# A fitted model's guesses for materials that may not exist

According to ML-r²SCAN, PbHf2O6 (space group P321, trigonal) has a piezoelectric coefficient d33 maximized over crystal orientation of 0.9 pC/N. At the ML-r2SCAN+rVV10 and r2SCAN level, ordered MgS0.8Se0.2 (space group C222, orthorhombic) shows a piezoelectric coefficient d33 maximized over crystal orientation of 6.4 pC/N. According to ML-r²SCAN, BeSe (space group F-43m, cubic) has a piezoelectric coefficient d33 maximized over crystal orientation of 2.4 pC/N. At the ML-r2SCAN+U and HSE06 level, CaFe3Te4 (space group Cm, monoclinic) shows a piezoelectric coefficient d33 maximized over crystal orientation of 9.4 pC/N. At the ML-r2SCAN+rVV10 and r2SCAN level, ZnAl2Te3S (space group P1, triclinic) shows a piezoelectric coefficient d33 maximized over crystal orientation of 2.1 pC/N. According to ML-r2SCAN+U and HSE06, Sn9S8 (space group P1, triclinic) has a piezoelectric coefficient d33 maximized over crystal orientation of 27.3 pC/N. According to ML-r2SCAN+U and HSE06, MgCr2TiO6 (space group R3, rhombohedral) has a piezoelectric coefficient d33 maximized over crystal orientation of 2.8 pC/N. According to ML-r2SCAN+rVV10 and r2SCAN, Mg2HgBeSe4 (space group I-42m, tetragonal) has a piezoelectric coefficient d33 maximized over crystal orientation of 4.0 pC/N.